crystal; method; remark; work of separation [J/m²]
TiNb3O6(10-11)/tetragonal GeO2(100) interface; ML-r²SCAN+rVV10; this method failed a lab check; 1.3
NaCl(100)/CuInSe2(110) interface; ML-r²SCAN+rVV10; this method failed a lab check; 0.2